Compound  Symmetry  System  Functional  Remark  Result
La2AlGe6(100) surface  C2/m, #12  -  ML-r²SCAN  -  work function Φ 4.02 eV
PdTa–amorphous Al2O3 interface  -  -  ML-r²SCAN  a learned potential made the glass; this method failed a lab check  EWF 4.27 eV
Ba2Zn2Sb2P  C2/m  -  ML-r²SCAN+rVV10  -  plasma frequency ω_p 2.59 eV
TeS2  P2, #3  -  ML-HSE  -  predicted band gap E_g 1.85 eV
In7Fe10NiPt14(10-12) surface  P-6m2, #187  -  ML-r²SCAN  -  work function Φ 4.46 eV
SnSe monolayer supported on HfSiS  -  -  ML-r²SCAN+rVV10 with HSE06 band edges  this method failed a lab check  barrier height Φ_Bn 1.30 eV
CaPt6Ga4  P-6m2, #187  -  ML-r²SCAN  -  predicted band gap E_g 0.00 eV
Ba29Ac2O32  C2/m, #12  -  ML-r²SCAN  -  predicted band gap E_g 2.45 eV
AlFe2Ge2(110) surface  I4/mmm, #139  -  ML-r²SCAN  -  work function Φ 4.51 eV
K4Y3SbSe8  R-3m  (10-14) surface, from the bulk band edges  ML-r²SCAN+rVV10  -  valence band maximum below the vacuum level 4.59 eV
Ag3Au4Al  P4/mmm  (110) surface  ML-r²SCAN  -  surface formation energy 0.92 J/m^2
Sr6PdO8  Fm-3m  neutral Sr vacancy, Sr-rich  ML-r²SCAN  -  energy of formation 8.06 eV
BeAl4ZnSn2N8  I4_1md, #109  -  ML-r²SCAN  -  predicted band gap E_g 2.36 eV
interface of β-(AlxIn1−x)2O3 (x = 0.75) with β-(InxGa1−x)2O3 (x = 0.125) on a (010) β-Ga2O3 substrate  -  -  an ML model of a dielectric-dependent hybrid + spin-orbit coupling  this method failed a lab check  electron barrier from the first layer into the second layer -1.05 eV
MnGa2TeS3  P1  -  ML-r²SCAN  -  hole effective mass 1.90 m₀
Ho2Te5O13(001) surface  P-1, #2  -  ML-RPBE  -  E_ads of OH (RPBE) 1.72 eV